A fitted model's guesses for known or invented materials (not first-principles results).

* Ca4Zr3V3Si6 (#189): ML-DFT-r2SCAN shear modulus G 55 GPa
* LaZr2F11 (#72): ML-r2SCAN and HSE06 ε_s 8.9
* Zr3Nb2N4 (#12): ML-DFT-HSE06 predicted bandgap energy 0.00 eV
* Ba2CaWO6(001) (I4/m) with a NaErS2(10-14) (R-3m) overlayer: ML-r2SCAN+rVV10 with HSE06 band edges (remark: 4f levels left out) barrier height for holes going from the film to the substrate 1.77 eV
* (01-12) Li6SrPb2O6 surface (#148): ML-DFT-r2SCAN ionization potential 4.16 eV
* interface of Pb0.5Ba0.5SnO3 with CaSnO3, coherently strained to (001)-oriented AgTaO3: an ML model of a dielectric-dependent hybrid + SOC (remark: this method failed a lab check) barrier height for holes going from the first layer to the second layer 0.92 eV
* FeGa2F9 (#164): ML-r2SCAN+U hole effective mass m_p* 4.0 m₀
* Sr4CdO5 (#166), temperature: 300: ML-DFT-r2SCAN average lattice thermal conductivity κ_L at 300 K without isotope scattering (Boltzmann transport equation, r2SCAN) 3.8 W m⁻¹ K⁻¹
* Ni12AlGe3 (#2): ML-DFT-r2SCAN predicted bandgap energy 0.00 eV
* PdSb on ZnO(000-1): ML-r2SCAN with HSE06 band edges (remark: this method failed a lab check) n-type barrier height 0.67 eV
* Ca5FeGe6O18 (#2): ML-r2SCAN+U and HSE06 ε_s 10.6
* Y2MgPo4 (Pnma): ML-DFT-r2SCAN r2SCAN high-frequency relative permittivity 8.2
* Sm3O3Te (R-3), (11-23) surface: ML-DFT-r2SCAN (remark: 4f levels left out) ionization potential 2.99 eV
* Er8Ga3Co6Pd (#5): ML-DFT-r2SCAN shear modulus G 32.4 GPa
* Cd3BeS4 (#121), Ni on the Cd site: an ML model of the study of a defect (r2SCAN, against HSE06's band edges, with one trapped carrier's self-interaction removed) (remark: further charges may be stable) defect formation energy E_f (E_F at midgap, most favorable chemical potentials) 0.52 eV
* NiAl(110) on NbSi2(0001) (C40 structure): ML-r2SCAN+rVV10 (remark: this method failed a lab check) W_sep 3.59 J/m²
* CaAc4O7 (#15), Ca_i migration, ion charge: 2, path: the easiest: ML-r2SCAN on a learned potential's paths migration energy ΔE_m 0.85 eV
* sulfur trioxide (#26): ML-DFT-r2SCAN ε_∞ 2.36
* YZrN2 (#25), neutral Zr vacancy, Zr-rich growth conditions: ML-DFT-r2SCAN ΔE_f 3.46 eV
* SiO2 with a ReRu overlayer: ML-DFT-r2SCAN (remark: a learned potential made the glass; this method failed a lab check) effective work function 4.30 eV
* ZrO2 with a Mo3Rh overlayer: ML-DFT-r2SCAN (remark: a learned potential made the glass) work per unit area to separate the interface without relaxation 2.85 J/m²
* (0001) lithium molybdenum selenide surface (#147): ML-r2SCAN+rVV10 specific surface energy 0.30 J/m²
* BaCd3Se4 (#31), interstitial Cd: ML-r2SCAN+rVV10 with HSE06 band edges (remark: further charges may be stable) ε(+1/0) − E_v 1.74 eV
* La4In2N (#139): ML-DFT-r2SCAN heat of formation -0.83 eV atom⁻¹
* lithium chromium titanate (#52): ML-DFT-r2SCAN predicted bandgap energy 2.05 eV
* amorphous Al59Y24Zr17 oxide: ML-r2SCAN with HSE06's shift (remark: a learned potential made the glass; this method failed a lab check) predicted Tauc gap 5.62 eV
* interface of β-In0.25Al0.75GaO3 with β-In0.5Al0.5GaO3, coherently strained to (−201)-oriented β-Al0.5Ga1.5O3: an ML model of a dielectric-dependent hybrid + SOC (remark: this method failed a lab check) barrier height for electrons going from the first layer to the second layer -0.45 eV
* LaScSi3 (#63): ML-DFT-r2SCAN intraband plasma frequency 3.28 eV
* Ca2PN3 (#36), neutral Ca vacancy, Ca-rich growth conditions: ML-DFT-r2SCAN ΔE_f 5.79 eV
* MgZnTe2 (P-4m2), at 300 K: ML-DFT-r2SCAN isotopically pure κ_ph 12.7 W m⁻¹ K⁻¹
* Li8TbTc2H15 (#156): ML-HSEsol (remark: 4f levels left out) predicted bandgap energy 2.01 eV
* Ca8AlCuAg2Pd8 (#123): ML-DFT-r2SCAN shear modulus G 25.1 GPa